Inset: Mn2.43Fe0.47Ca0.12Al1.98Si2.76Ge0.24O12; ML-estimated shear modulus μ = 104 gigapascals.